| crystal | symmetry | functional | remark | estimated smallest same-k valence-to-conduction gap with SOC [eV] |
|---|---|---|---|---|
| Be1 Hg1 O2 | #115 | ML-r²SCAN | - | 0.7 |
| Ca2 Fe1 O6 Pa1 | #225 | ML-HSE | - | 3.7 |
| KLiS2O7 | Cccm | ML-HSE | - | 7.7 |
| Au2 H6 K3 Rb1 | #164 | ML-r2SCAN+rVV10 | - | 2.4 |
| K2Mo3S13 | P31m | ML-r²SCAN | - | 1.7 |
| Cl6 Li1 Mg1 Sb1 | #149 | ML-HSE | - | 3.7 |
| C22H24Cd2N6O14 | P-1 | ML-r2SCAN+rVV10 | - | 3.1 |
| La3BiS6 | R-3 | ML-r2SCAN+rVV10 | - | 2.1 |
| Cd1 Ge1 O5 Sn1 | #15 | ML-HSE | - | 3.4 |
| In4 Se3 Te3 | #160 | ML-r2SCAN+rVV10 | - | 0.7 |
| TlHg2NaBr4 | P1 | ML-r2SCAN+rVV10 | - | 2.8 |
| Bi3 Fe1 Nb12 O36 | #1 | ML-r²SCAN | - | 2.2 |
| In3FeO6 | R-3 | ML-GW (G₀W₀@r2SCAN) | - | 3.0 |
| pseudo-hollandite TlCr5S8 | - | ML-GW (G₀W₀@r2SCAN) | - | 1.9 |
| Al4 O14 Sr8 | #41 | ML-r²SCAN | - | 4.1 |
| B2 Cl8 K1 Tl1 | #148 | ML-r2SCAN+rVV10 | - | 5.3 |
| Au1 S3 Tl1 | #2 | ML-r2SCAN+rVV10 | - | 0.9 |
| Bi1 O6 Ra3 Rb1 | #1 | ML-r²SCAN | - | 2.2 |
| B2 F7 | #11 | ML-HSE | - | 7.4 |
| H2 O6 Pu1 Sc1 | #2 | ML-HSE | - | 3.0 |
| BiInO3 | Pbam | ML-r²SCAN | - | 2.9 |
| Sc7SiSb7O23 | I41/a | ML-r²SCAN | - | 2.9 |
| Ca3 Ir1 Mg2 Nd1 O12 Sn2 | #12 | ML-r²SCAN | 4f levels left out | 1.8 |
| Al4 As4 Cd1 Te1 | #160 | ML-r2SCAN+rVV10 | - | 1.4 |